Machine-learning estimates, not calculations

## SiGe, ordered as zinc blende (the real alloy is random), rhenium substituting for silicon next to an extra, interstitial fluorine atom
ML-estimated HSE06 results
equilibrium binding energy at mid-gap: 0.69 eV

## zinc-blende GaAs, Mg on Ga's site next to interstitial N
ML-HSE06 results
binding energy (positive if they attract) (Mg_Ga(-1) + N_i(0) → Mg_Ga–N_i(-1)): 0.37 eV

## beta-Ga2O3 [C2/m], P on O's site next to interstitial Cl
ML-estimated HSE06 results
complex binding energy, P_O(-1) + Cl_i(-1) → P_O–Cl_i(-2): 0.1 eV

## 3C-SiC, nearest-neighbour pair of Ge substituting for Si and Mg occupying one C site
ML-predicted HSE06 results
binding energy of the neutral pair: 0.32 eV